Crystal; Symmetry; Method; Predicted Eg (direct) [eV]
RaZr6O11; Cmcm; ML-r2SCAN+U; 0.76
monoclinic AuCoNb2O8; P21/m, no. 11; ML-DFT-HSE06; 2.54
Cs2BaNpSe4; P2/m; ML-r2SCAN+rVV10; 0.98
cubic AgBr6Fr2Y; Fm-3m, no. 225; ML-r2SCAN+rVV10; 3.98
tetragonal F6Sr2Zn; I4/mmm, no. 139; ML-r2SCAN+U; 5.99
monoclinic Na2S3Ti; C2/m, no. 12; ML-DFT-r2SCAN; 1.47
triclinic As5F3O17Sn5; P1, no. 1; ML-HSE06+D3; 3.78
KHg2Nb3O10; Pbam; ML-DFT-r2SCAN; 2.27
orthorhombic Be2Br6Mg; Pna21, no. 33; ML-DFT-HSE06; 6.10
Sr3CoSnF10; Cmce; ML-DFT-HSE06; 4.46
monoclinic C4H14N2O11Se2U; C2/c, no. 15; ML-DFT-HSE06; 4.42
triclinic Ag2F18Fe3Li3Rb3; P1, no. 1; ML-DFT-HSE06; 2.75